Learned estimates of DFT results for possibly hypothetical materials (not simulated directly):

[ML-RPBE] orthorhombic CuSn(GeN)₄ (Pca2₁), (010) slab: ΔE_C (RPBE) = 3.77 eV
[ML-r2SCAN meta-GGA] tetragonal Ag₂InAlSe₄ (I4̄), temperature: 300: isotope-pure κph at T = 300 K, averaged over directions (BTE, r2SCAN) = 0.62 W/m-K
[ML-r2SCAN+rVV10 with HSE06 band edges] ML MoSSe (S side down) contacted by Tl (101̄0) (remark: this method failed a lab check): n-type SBH = 0.18 eV
[ML-r2SCAN+rVV10 with HSE06 band edges] Ir(001) on YF3(010) (β-YF3 structure): n-type SBH = 4.53 eV
[ML-r2SCAN meta-GGA] K2H2P2O6·H2O (P21/c), at 300 K: phonon thermal conductivity of the isotopically pure crystal = 0.87 W/m-K
[ML-r2SCAN with hybrid band edges] amorphous In₀.₇Lu₀.₃O₀.₉₁N₀.₃₉/Si gate stack (remark: a learned potential made the glass; this method failed a lab check): electron tunneling barrier = -0.85 eV
[ML-r2SCAN+rVV10] a-Ge₀.₈Sr₀.₂O₀.₆₀₂N₀.₇₉₈ (remark: a learned potential made the glass): tensile modulus = 93 GPa
[ML-r2SCAN meta-GGA] orthorhombic BaLaCuTe₃ (Cmcm), (130) slab: ionisation energy = 4.27 eV
[ML-r2SCAN+U, with HSE06's ε∞] Mn10Fe3Ge2O15 (Cc): static dielectric constant = 12.2
[ML-r2SCAN meta-GGA] rhombohedral Ag₄Se₃S₈ (R3̄m): Drude plasma energy ħΩ_p = 1.88 eV
[ML-r2SCAN meta-GGA] monoclinic Na₆Ti₂O₇ (P2₁/c): effective hole mass = 12.8 m_0
[ML-r2SCAN+rVV10] amorphous 51.4Ga₂O₃·32.1In₂O₃·16.5ZrO₂ (remark: a learned potential made the glass): tensile modulus = 115 GPa
[ML-r2SCAN meta-GGA] monoclinic CuBe(NH₂)₂Br₂ (P2₁): ε_elec from r2SCAN = 3.75
[ML-r2SCAN meta-GGA] monoclinic MnPt₆Al₅ (C2/m): B0 = 196 GPa
[ML-r2SCAN meta-GGA] monoclinic Tl₂CeNpSe₄ (P2/m): B0 = 37.9 GPa
[ML-r2SCAN meta-GGA] LaZr24Nb7C32 (R-3m): Drude plasma energy ħΩ_p = 3.22 eV
[ML-r2SCAN meta-GGA] monoclinic SnP₂O₇ (tin(IV) pyrophosphate) (P2₁/c), paired P-on-Sn and Sn-on-P antisites, charge: 0: formation energy of a close antisite pair = 3.49 eV
[ML-r2SCAN meta-GGA] Ca2Pt4In5 (Fmmm): estimated VBM–CBM gap = 0.00 eV
[ML-HSE06 + SOC] MgTe/Zn₀.₅₆₂₅Hg₀.₄₃₇₅Te heterojunction, coherently strained to (001)-oriented Zn₀.₃₇₅Cd₀.₆₂₅Te (remark: this method failed a lab check): valence band offset Ev(MgTe) − Ev(Hg₀.₄₃₇₅Zn₀.₅₆₂₅Te) = -0.97 eV
[ML-r2SCAN meta-GGA] tetragonal CoCuGa₂ (P4/mmm), (103) slab: WF = 4.61 eV
[ML-r2SCAN+rVV10] Im3̄m Ta (110) on P4/mbm Hf₃Ge₂ (100) (remark: this method failed a lab check): work of interfacial separation = 3.86 J m⁻²
[ML-r2SCAN and r2SCAN+rVV10] monoclinic (NO₂)₂(S₃O₁₀) (Cc): high-frequency dielectric constant = 2.57
[ML-DD-RSH-CAM] tetragonal SiB₂₄C (P4̄n2), Siᵢ defect (remark: further charges may be stable): (0/+) level relative to the valence band maximum = 1.77 eV
[ML-r2SCAN meta-GGA] Ti (P63/mmc), dilute Al solute: enthalpy of dissolution of the solute from its elemental form = -1.01 eV